1. MgGeAs2(100) with an AlGaAs2(001) [zincblende (100)] overlayer: ML-r²SCAN+rVV10 with HSE06 band edges valence offset (film less substrate) -0.05 eV